Estimates for ideal, clean interfaces

| compound | method | remark | result |
|---|---|---|---|
| tetragonal ZrAl<sub>3</sub> (001)/rock-salt NdSb (100) interface | surrogate r2SCAN+rVV10 | - | work of interfacial separation 1.5 J/m^2 |
| Fm-3m TaN(100) on Pm-3m HoTl(110) | surrogate r2SCAN+rVV10 | - | work of interfacial separation 2.1 J/m^2 |
| tetragonal PdHg (110)/cubic PbSe (110) interface | surrogate r2SCAN+rVV10 | this method failed a lab check: work of separation | work of interfacial separation 1.1 J/m^2 |
| trigonal Ag<sub>2</sub>F (01-11)/antifluorite Mg<sub>2</sub>Si (110) interface | surrogate r2SCAN+rVV10 | this method failed a lab check: work of separation | work of interfacial separation 2.4 J/m^2 |
| tetragonal VNi<sub>3</sub> (101)/rhombohedral PdCoO<sub>2</sub> (01-12) interface | surrogate r2SCAN+rVV10 | - | work of interfacial separation 3.9 J/m^2 |
| R-3m LiPb(01-12) on Fm-3m TiN(100) | surrogate r2SCAN+rVV10 | - | work of interfacial separation 0.9 J/m^2 |
| P63/mcm Hf5Si3(10-10) on R-3m Y2C(10-14) | surrogate r2SCAN+rVV10 | - | work of interfacial separation 2.4 J/m^2 |
| hexagonal NbSi<sub>2</sub> (0001)/CaCu5-type YCo<sub>5</sub> (0001) interface | surrogate r2SCAN+rVV10 | - | work of interfacial separation 5.3 J/m^2 |
| Fm-3m Pt(100) on Pnma Co2Si(101) | surrogate r2SCAN+rVV10 | - | work of interfacial separation 4.8 J/m^2 |
| fluorite-type PtIn<sub>2</sub> (111)/cubic GaP (111)B interface | surrogate r2SCAN+rVV10 | this method failed a lab check: work of separation | work of interfacial separation 1.7 J/m^2 |
| tetragonal Hf<sub>3</sub>Ge<sub>2</sub> (110)/monoclinic AlNbO<sub>4</sub> (110) interface | surrogate r2SCAN+rVV10 | this method failed a lab check: work of separation | work of interfacial separation 2.3 J/m^2 |
| cubic ZrC (100)/thortveitite-type In<sub>2</sub>Si<sub>2</sub>O<sub>7</sub> (010) interface | surrogate r2SCAN+rVV10 | this method failed a lab check: work of separation | work of interfacial separation 1.6 J/m^2 |
| orthorhombic PdGe (111)/hexagonal Ti<sub>2</sub>GaC (0001) interface | surrogate r2SCAN+rVV10 | - | work of interfacial separation 4.1 J/m^2 |
| P63/mmc V2AlC(0001) on P2/c NiWO4(120) | surrogate r2SCAN+rVV10 | this method failed a lab check: work of separation | work of interfacial separation 2.8 J/m^2 |
| fcc Au (111)/rocksaline MgMoN<sub>2</sub> (0001) interface | surrogate r2SCAN+rVV10 | this method failed a lab check: work of separation | work of interfacial separation 2.4 J/m^2 |
| P4/mmm CoPt(100) on P63/mmc WB2(0001) | surrogate r2SCAN+rVV10 | - | work of interfacial separation 5.7 J/m^2 |
| antifluorite Rh<sub>2</sub>P (100)/hexagonal TaSi<sub>2</sub> (10-10) interface | surrogate r2SCAN+rVV10 | - | work of interfacial separation 5.1 J/m^2 |
| Cmcm SrSn(111) on Pm-3m MgAu(110) | surrogate r2SCAN+rVV10 | - | work of interfacial separation 1.3 J/m^2 |
| body-centered tetragonal In (110)/fluorite-type NiSi<sub>2</sub> (111) interface | surrogate r2SCAN+rVV10 | - | work of interfacial separation 1.4 J/m^2 |
| R-3m NaLuS2(10-14) on F-43m VFeSb(110) | surrogate r2SCAN+rVV10 | - | work of interfacial separation 0.9 J/m^2 |
| Co(0001) on ZrC(001) (rock salt structure) | surrogate r2SCAN+rVV10 | this method has passed no lab check, and failed one on pairs that react | work of separation (WoS) 3 J/m^2 |
| B<sub>27</sub>-TiB (210)/orthorhombic CaCl<sub>2</sub> (110) interface | surrogate r2SCAN+rVV10 | this method failed a lab check: work of separation | work of interfacial separation 0.7 J/m^2 |
| hexagonal Zr (0001)/rhombohedral Sb (01-15) interface | surrogate r2SCAN+rVV10 | - | work of interfacial separation 2.5 J/m^2 |
| P-3m1 SrMg2As2(0001) on Cmc21 Ca3Ti2O7(100) | surrogate r2SCAN+rVV10 | - | work of interfacial separation 1.3 J/m^2 |